Estimated by a model fitted to DFT

Compound & Theory & Remark & Ideal work of separation [J m-2] \\
\hline
cubic V$_{3}$Ge(100)/rhombohedral Bi(01-12) interface & ML-predicted r²SCAN+rVV10 & - & 2.13 \\
orthorhombic Nb$_{2}$C(100)/cubic YH$_{2}$(111) interface & ML-predicted r²SCAN+rVV10 & - & 2.26 \\
orthorhombic W$_{2}$C(010)/trigonal Pr$_{2}$O$_{2}$Se(0001) interface & ML-predicted r²SCAN+rVV10 & this method failed a lab check: work of separation & 2.32 \\
α-Ta(110)/monoclinic LuNbO$_{4}$(110) interface & ML-predicted r²SCAN+rVV10 & this method failed a lab check: work of separation & 1.53 \\
cubic BN(110)/pyrochlore Ca$_{2}$Ta$_{2}$O$_{7}$(110) interface & ML-predicted r²SCAN+rVV10 & - & 1.05 \\
monoclinic CuAl(11-2)/fcc Co(100) interface & ML-predicted r²SCAN+rVV10 & - & 3.71 \\
Ag(111)/WSi$_{2}$(101) stack & ML-predicted r²SCAN+rVV10 & this method has passed no lab check, and failed one on pairs that react & 2.25 \\
C49 ZrSi$_{2}$(010)/CrB-type NiB(110) interface & ML-predicted r²SCAN+rVV10 & - & 3.57 \\
hexagonal ScB$_{2}$(10-11)/SiO$_{2}$(001) (I-42d) interface & ML-predicted r²SCAN+rVV10 & this method failed a lab check: work of separation & 2.32 \\
cubic K$_{2}$SnCl$_{6}$(110)/cubic ZnSe(110) interface & ML-predicted r²SCAN+rVV10 & - & 0.23 \\
chalcopyrite-type CuPN$_{2}$(101)/trigonal BaMg$_{2}$P$_{2}$(10-11) interface & ML-predicted r²SCAN+rVV10 & - & 1.99 \\
Pnma Pt2Ge3(201) on C2/m Ta2Te3(20-1) & ML-predicted r²SCAN+rVV10 & - & 0.71 \\
P63/mmc Zr2InN(10-10) on R-3m PdCoO2(01-12) & ML-predicted r²SCAN+rVV10 & - & 2.25 \\
β-In$_{2}$S$_{3}$(001)/cubic Si(100) interface & ML-predicted r²SCAN+rVV10 & - & 1.2 \\
monoclinic TaSe$_{3}$(001)/cubic Mo$_{3}$Ga(110) interface & ML-predicted r²SCAN+rVV10 & - & 2.55 \\
P42/mnm IrO2(101) on P4/mmm CoPt(001) & ML-predicted r²SCAN+rVV10 & - & 3.61 \\
Fm-3m MnS(100) on Cmcm La3TaO7(001) & ML-predicted r²SCAN+rVV10 & - & 1.27 \\
tetragonal CuAlS$_{2}$(110)/orthorhombic Sc$_{2}$S$_{3}$(001) interface & ML-predicted r²SCAN+rVV10 & - & 1.33 \\
cubic ZrIr$_{3}$(100)/antiperovskite Ti$_{3}$InN(100) interface & ML-predicted r²SCAN+rVV10 & - & 5.1 \\
A15 Nb$_{3}$Au(111)/cubic PdCu$_{3}$(100) interface & ML-predicted r²SCAN+rVV10 & - & 3.64 \\
orthorhombic MoP$_{2}$(010)/hexagonal Ti$_{2}$GaC(10-10) interface & ML-predicted r²SCAN+rVV10 & - & 1.73 \\
Pm-3n Mo3Ge(110) on P-4m2 InGaAs2(100) [zincblende (110)] & ML-predicted r²SCAN+rVV10 & this method failed a lab check: work of separation & 2.96 \\
fcc Pd(110)/rhombohedral TlSbTe$_{2}$(10-14) interface & ML-predicted r²SCAN+rVV10 & this method failed a lab check: work of separation & 2.63 \\
hexagonal NbN(10-10)/orthorhombic PbCl$_{2}$(001) interface & ML-predicted r²SCAN+rVV10 & this method failed a lab check: work of separation & 0.38 \\